Learned estimates of DFT results for real and hypothetical materials:

crystal, symmetry, functional, remark, result
Ni(001) on HfC(110) (rock salt structure), -, ML-r2SCAN+rVV10, this method failed a lab check, contact angle 52 degrees
Mg2Si2NiAu3, P-6m2, ML-DFT (r2SCAN), -, reflectance at 633 nm 54.8 %